Predictions of a model fitted to DFT (not simulated directly)

tetragonal Ga2InSe4 [P-42m, no. 111] | ML-r2SCAN+rVV10 | net magnetization: 0.000 μB per atom
NdTiNbAlPt [P4/nmm] | ML-DFT (r2SCAN) (remark: 4f moments left out) | net magnetization: 0.001 μB per atom